Estimates, from a fitted model

Columns: ML-estimated a lattice parameter [angstroms]; ML-estimated energy of formation [eV/atom]; ML-estimated average volume per atom [Å³]; ML-estimated highest phonon frequency [cm⁻¹]
Zr0.55Mg0.45C0.87 (space group Fm-3m) 4.582, -0.56, 12.76, 750
cubic Al1 Br3 La3 (space group No. 221) 6.61, -1.5, 32.0, 240
cubic NbO0.141C0.799 (space group No. 225) 5.424, -0.9, 11.46, 680